formula	symmetry	theory	m_h [m_e]
Cs9Ag3Sb2I6	R-3m	ML-r2SCAN+rVV10	3.4
CsRbAu2 intermetallic	Fm-3m	ML-r2SCAN	0.239
copper cadmium germanium sulfide (Cu2CdGeS4)	I-4	ML-r2SCAN	0.98
barium europium manganese selenide BaEuMnSe3	Pnma	ML-r2SCAN+rVV10	20.3